* CaRu/SiO₂ interface: ML-r2SCAN (remark: a learned potential made the glass; this method failed a lab check) Φ_m,eff 3.01 eV